ML-hybrid DFT (HSE06) gives Ba2PtSnO6 [Fm-3m] (remark: without LO-TO splitting) a highest phonon wavenumber at q = 0 (without LO–TO splitting) of 742 1/cm.

ML-r²SCAN with HSE06's shift gives glassy TeO2-HfO2 (molar ratio 52:48) (remark: a learned potential made the glass; this method failed a lab check) an estimated E_Tauc of 3.85 eV.

ML-hybrid DFT (HSE06) predicts that TbAlTe3 [P21/m] (remark: 4f levels left out) has an estimated Eg of 1.30 eV.

ML-r²SCAN+rVV10 gives amorphous Zr72Ge16Si7Y5 oxide (remark: a learned potential made the glass) a dens. of 5.11 g/cm^3.

ML-HSE06 + spin-orbit coupling gives In0.5Al0.5As0.625P0.375/InAsP (62.5% P) on GaSb(001) (remark: this method failed a lab check) a ΔEc (InAs0.375P0.625 relative to In0.5Al0.5As0.625P0.375) of -0.48 eV.

ML-r²SCAN with HSE06 band edges predicts that H at an interstitial site in yttrium oxytungstate (Y2WO6) [P212121] (remark: further charges may be stable) has a transition level ε(0/−1) measured from the VBM of 4.51 eV.

ML-hybrid DFT (HSE06) gives interstitial H in CuSc3O5 [P21/m] (remark: further charges may be stable) a transition level ε(+1/0) measured from the VBM of 1.70 eV.

ML-DFT (r2SCAN) predicts that the (100) surface of KLaO3 [Pn-3] has a valence band maximum below the vacuum level of 3.48 eV.

ML-r²SCAN+U predicts that Sc2CoHfO6 [P21/c] (temperature: 300 K) has a κ_lat without phonon-isotope scattering of 2.94 W/m·K.

ML-DFT (r2SCAN) gives Sc3Te4 [I-43d] an electron-phonon resistivity at 300 K of 186 μΩ cm.

ML-DFT (r2SCAN) predicts that Na5Hg4P8Cl5 [C2/m] has an effective mass of electrons of 0.55 m0.

ML-HSE06 + spin-orbit coupling predicts that InAsP (37.5% P)/InGaAs (18.75% In) on InAs0.625P0.375(110) (remark: this method failed a lab check) has a ΔEc (In0.1875Ga0.8125As relative to InAs0.625P0.375) of -0.21 eV.

ML-r²SCAN, without spin-orbit coupling, over all directions predicts that GeTe3I8 [Ia-3] has an effective mass of electrons of 0.57 m0.

ML-r²SCAN+rVV10 predicts that the Bi2PoSe2 (0001) surface [R3m] has a surface energy per unit area of 0.17 J m-2.

ML-hybrid DFT (HSE06) gives the ordered Mg0.25Hg0.75O (1-10) surface [P-1] (from the bulk band edges) a valence band maximum below the vacuum level of 6.61 eV.

ML-r²SCAN+rVV10 with HSE06 band edges predicts that ML SnSe2 in contact with Hf(0001) (remark: this method failed a lab check) has a barrier height ΦBn of 0.60 eV.